Properties predicted by machine learning for real and hypothetical materials:

crystal, symmetry, functional, conduction-band spin-splitting constant α [eV Å]
tetragonal LaAcO2Se, "I4mm, #107", ML-r2SCAN+SOC, 0.1045
Fr2(OH)Br, P21/m, ML-r2SCAN+SOC, 0.0000